| Formula | Functional | Remark | Static dielectric constant |
|---|---|---|---|
| non-crystalline Si-Zr-B-O-N (cation ratio Si:Zr:B = 47:29:24, N/(N+O) = 0.18) | ML-r2SCAN | a learned potential made the glass | 8 |
| amorphous Ge24As14Te62 | ML-r2SCAN | a learned potential made the glass | 24 |